Machine-learning estimates (not simulated directly)

ML-r2SCAN run on Zr₃La gate electrode on a-Al₂O₃, with 4.5 interfacial O atoms per nm² (remark: a learned potential made the glass; this method failed a lab check) finished: effective workfunction Φ_eff = 3.4 eV
ML-r2SCAN run on Al₃Cu gate electrode on a-Al₂O₃, with 4.5 interfacial O atoms per nm² (remark: a learned potential made the glass; this method failed a lab check) finished: effective workfunction Φ_eff = 3.5 eV
ML-r2SCAN run on Mo₃Y gate electrode on a-Al₂O₃ (remark: a learned potential made the glass; this method failed a lab check) finished: effective workfunction Φ_eff = 3.5 eV
ML-r2SCAN run on MoIr on amorphous Al2O3 with 4.5 O/nm² between them (remark: a learned potential made the glass; this method failed a lab check) finished: effective workfunction Φ_eff = 5.1 eV
ML-r2SCAN run on Cu3Ba on amorphous SiO2 (remark: a learned potential made the glass; this method failed a lab check) finished: effective workfunction Φ_eff = 2.9 eV
ML-r2SCAN run on AlPd gate electrode on a-HfSiO₄ (remark: a learned potential made the glass; this method failed a lab check) finished: effective workfunction Φ_eff = 4.3 eV
ML-r2SCAN run on W₃Mo gate electrode on a-ZrO₂ (remark: a learned potential made the glass; this method failed a lab check) finished: effective workfunction Φ_eff = 4.0 eV
ML-r2SCAN run on crystalline W₃Mn gate electrode on a-Al₂O₃, with 7 interfacial O atoms per nm² (remark: a learned potential made the glass; this method failed a lab check) finished: effective workfunction Φ_eff = 4.9 eV
ML-r2SCAN run on largely disordered Mo₃La gate electrode on a-Al₂O₃ (remark: a learned potential made the glass; this method failed a lab check) finished: effective workfunction Φ_eff = 3.4 eV
ML-r2SCAN run on crystalline Ti₃WN₄ gate electrode on a-Al₂O₃ (remark: a learned potential made the glass; this method failed a lab check) finished: effective workfunction Φ_eff = 3.4 eV
ML-r2SCAN run on largely disordered RuY gate electrode on a-Al₂O₃ (remark: a learned potential made the glass; this method failed a lab check) finished: effective workfunction Φ_eff = 3.3 eV
ML-r2SCAN run on largely disordered Tl3Ir on amorphous HfO2 (remark: a learned potential made the glass; this method failed a lab check) finished: effective workfunction Φ_eff = 4.0 eV
ML-r2SCAN run on crystalline ReCo gate electrode on a-ZrO₂ (remark: a learned potential made the glass; this method failed a lab check) finished: effective workfunction Φ_eff = 4.4 eV
ML-r2SCAN run on largely disordered NiTa gate electrode on a-HfSiO₄, with 7 interfacial O atoms per nm² (remark: a learned potential made the glass; this method failed a lab check) finished: effective workfunction Φ_eff = 4.6 eV
ML-r2SCAN run on Mo3Pb on amorphous HfO2 (remark: a learned potential made the glass; this method failed a lab check) finished: effective workfunction Φ_eff = 4.1 eV
ML-r2SCAN run on AuIr on amorphous ZrO2 (remark: a learned potential made the glass; this method failed a lab check) finished: effective workfunction Φ_eff = 4.8 eV
ML-r2SCAN run on MoTi gate electrode on a-ZrO₂, with 4.5 interfacial O atoms per nm² (remark: a learned potential made the glass; this method failed a lab check) finished: effective workfunction Φ_eff = 3.8 eV
ML-r2SCAN run on Pt3Be on amorphous SiO2 (remark: a learned potential made the glass; this method failed a lab check) finished: effective workfunction Φ_eff = 5.0 eV
ML-r2SCAN run on Rh3Ir on amorphous HfO2 (remark: a learned potential made the glass; this method failed a lab check) finished: effective workfunction Φ_eff = 4.7 eV
ML-r2SCAN run on crystalline Cr3Mo on amorphous Al2O3 (remark: a learned potential made the glass; this method failed a lab check) finished: effective workfunction Φ_eff = 4.2 eV
ML-r2SCAN run on MoY gate electrode on a-HfO₂ (remark: a learned potential made the glass; this method failed a lab check) finished: effective workfunction Φ_eff = 3.3 eV
ML-r2SCAN run on Co₃Pb gate electrode on a-HfO₂ (remark: a learned potential made the glass; this method failed a lab check) finished: effective workfunction Φ_eff = 4.3 eV
ML-r2SCAN run on crystalline Ti₃Nb gate electrode on a-HfO₂, with 4.5 interfacial O atoms per nm² (remark: a learned potential made the glass; this method failed a lab check) finished: effective workfunction Φ_eff = 3.7 eV
ML-r2SCAN run on crystalline AlOs gate electrode on a-Al₂O₃, with 2 interfacial O atoms per nm² (remark: a learned potential made the glass; this method failed a lab check) finished: effective workfunction Φ_eff = 4.5 eV
ML-r2SCAN run on largely disordered AuTl gate electrode on a-HfO₂ (remark: a learned potential made the glass; this method failed a lab check) finished: effective workfunction Φ_eff = 4.2 eV
ML-r2SCAN run on PdZr gate electrode on a-HfO₂ (remark: a learned potential made the glass; this method failed a lab check) finished: effective workfunction Φ_eff = 3.6 eV
ML-r2SCAN run on Rh₃Fe gate electrode on a-ZrO₂ (remark: a learned potential made the glass; this method failed a lab check) finished: effective workfunction Φ_eff = 4.7 eV
ML-r2SCAN run on Ti₃Sn gate electrode on a-HfSiO₄ (remark: a learned potential made the glass; this method failed a lab check) finished: effective workfunction Φ_eff = 4.1 eV
ML-r2SCAN run on Lu₃Tl gate electrode on a-ZrO₂ (remark: a learned potential made the glass; this method failed a lab check) finished: effective workfunction Φ_eff = 3.6 eV
ML-r2SCAN run on Tc₃Y gate electrode on a-SiO₂ (remark: a learned potential made the glass; this method failed a lab check) finished: effective workfunction Φ_eff = 3.4 eV
ML-r2SCAN run on Pt₃Pd gate electrode on a-HfSiO₄, with 2 interfacial O atoms per nm² (remark: a learned potential made the glass; this method failed a lab check) finished: effective workfunction Φ_eff = 5.9 eV
ML-r2SCAN run on Ir3Sb on amorphous ZrO2 (remark: a learned potential made the glass; this method failed a lab check) finished: effective workfunction Φ_eff = 4.7 eV